Learned estimates of DFT results for materials that may not exist (not simulated directly).

We ran ML-HSE06 on amorphous As26Ga12Se62 (remark: a learned potential made the glass) and found that its estimated energy gap excluding band tails is 2.1 eV.

When orthorhombic Er2ZnSi3 (#69) is calculated with ML-r2SCAN, the Drude plasma energy ħΩ_p is 3.6 eV.